Surrogate-model predictions

- 4H-SiC, Sc on Si's site next to interstitial H: ML-estimated HSE06 (remark: shallow levels aren't counted) transition level above valence band (0/-2) 2.62 eV